glassy Te0.78Ta0.22OxNy (N/(N+O) = 0.23) was studied in ML-hybrid DFT (HSE06) (remark: a learned potential made the glass), where its estimated E_g (with band tails) equals 2.83 eV.
Within ML-r2SCAN+D3, glassy As21S54Se25 (remark: a learned potential made the glass) is found to have an estimated energy gap excluding band tails of 1.97 eV.
glassy Al0.91La0.09O1.5 was studied in ML-hybrid DFT (HSE06) (remark: a learned potential made the glass), where its estimated E_g (with band tails) equals 5.28 eV.
glassy As7Ga22Se37Si34 was studied in ML-r2SCAN+D3 (remark: a learned potential made the glass), where its estimated energy gap excluding band tails equals 1.76 eV.
Within ML-hybrid DFT (HSE06), amorphous Si23Sb5S64Se8 (remark: a learned potential made the glass) is found to have an estimated energy gap excluding band tails of 3.14 eV.
glassy Ge0.95Al0.05O1.975 was studied in ML-hybrid DFT (HSE06) (remark: a learned potential made the glass), where its estimated E_g (with band tails) equals 4.83 eV.
Within ML-DFT (r2SCAN), glassy Si0.6Sr0.27Al0.07Ti0.06O1.695 (remark: a learned potential made the glass) is found to have an estimated E_g (with band tails) of 3.51 eV.
glassy Si0.46Sc0.22Al0.19Y0.13OxNy (N/(N+O) = 0.37) was studied in ML-hybrid DFT (HSE06) (remark: a learned potential made the glass), where its estimated E_g (with band tails) equals 4.22 eV.
amorphous S12Sb25Ge12Se32Te19 was studied in ML-hybrid DFT (HSE06) (remark: a learned potential made the glass), where its estimated energy gap excluding band tails equals 1.83 eV.
glassy Si0.49Ta0.38Mg0.13O2.06 was studied in ML-DFT (r2SCAN) (remark: a learned potential made the glass), where its estimated E_g (with band tails) equals 3.84 eV.
Within ML-DFT (r2SCAN), amorphous Si55La35Ti10 oxide (remark: a learned potential made the glass) is found to have an estimated E_g (with band tails) of 3.61 eV.
Within ML-hybrid DFT (HSE06), glassy Al0.65Si0.29La0.06O1.645 (remark: a learned potential made the glass) is found to have an estimated E_g (with band tails) of 5.50 eV.
amorphous Sb16Te19Se65 was studied in ML-r2SCAN+D3 (remark: a learned potential made the glass), where its estimated energy gap excluding band tails equals 1.05 eV.
glassy Si0.43La0.29Y0.28O1.715 was studied in ML-hybrid DFT (HSE06) (remark: a learned potential made the glass), where its estimated E_g (with band tails) equals 5.66 eV.
Within ML-hybrid DFT (HSE06), amorphous As31Ge13Te56 (remark: a learned potential made the glass) is found to have an estimated energy gap excluding band tails of 1.37 eV.
Within ML-hybrid DFT (HSE06), glassy Ga0.53Sc0.29Mg0.18O1.41 (remark: a learned potential made the glass) is found to have an estimated E_g (with band tails) of 4.53 eV.